Surrogate-model predictions

| crystal | space group | system | method | remark | result |
|---|---|---|---|---|---|
| HfO2 | Pca21 | Se on O's site next to a vacancy of O | surrogate HSE06 | shallow levels aren't counted | (6+/4+) defect level above the top of the valence band 0.51 eV |
| β-Ga2O3 | C2/m | Hf on Ga's site next to La on Ga's site | surrogate HSE06 | shallow levels aren't counted | (2+/1+) defect level above the top of the valence band 0.32 eV |
| wurtzite beryllium oxide | #186 | complex of a scandium atom occupying a beryllium lattice site and a rhenium atom occupying a beryllium lattice site (Sc_{Be}–Re_{Be}) | ML-predicted HSE06 | shallow levels aren't counted | (2+/1+) defect level above the top of the valence band 5.24 eV |
| c-boron nitride | - | complex of a cadmium atom occupying a boron lattice site and a silver atom occupying a boron lattice site (Cd_{B}–Ag_{B}) | surrogate HSE06 | shallow levels aren't counted | (1+/0) defect level above the top of the valence band 0.45 eV |
| quartz (silica) | #154 | complex of a sodium interstitial defect and an arsenic atom occupying a silicon lattice site (Na_{i}–As_{Si}) | ML-estimated HSE06 | shallow levels aren't counted | (0/2-) defect level above the top of the valence band 7.19 eV |
| α-Al2O3 | R-3c | C on O's site next to interstitial O | ML-predicted HSE06 | shallow levels aren't counted | (2-/4-) defect level above the top of the valence band 5.59 eV |
| bixbyite indium oxide | #206 | complex of a nitrogen interstitial defect and a magnesium atom occupying an indium lattice site (N_{i}–Mg_{In}) | ML-predicted HSE06 | shallow levels aren't counted | (2+/1+) defect level above the top of the valence band 0.9 eV |
| cuprite (cuprous oxide) | - | complex of a hydrogen interstitial defect and a nickel atom occupying a copper lattice site (H_{i}–Ni_{Cu}) | ML-predicted HSE06 | shallow levels aren't counted | (1+/0) defect level above the top of the valence band 0.49 eV |
| tetragonal SrTiO3 | I4/mcm | C on O's site next to In on Ti's site | surrogate HSE06 | shallow levels aren't counted | (2-/3-) defect level above the top of the valence band 2.82 eV |
| magnesium oxide | #225 | complex of a carbon interstitial defect and a gallium atom occupying a magnesium lattice site (C_{i}–Ga_{Mg}) | estimated HSE06 | shallow levels aren't counted | (0/1-) defect level above the top of the valence band 4.57 eV |
| 4H-silicon carbide | - | complex of a titanium atom occupying a carbon lattice site and a phosphorus atom occupying a carbon lattice site (Ti_{C}–P_{C}) | ML-HSE06 | shallow levels aren't counted | (2+/1+) defect level above the top of the valence band 0.59 eV |
| wurtzite AlN | P63mc | Ca on Al's site next to Na on Al's site | ML-predicted HSE06 | shallow levels aren't counted | (1+/0) defect level above the top of the valence band 0.55 eV |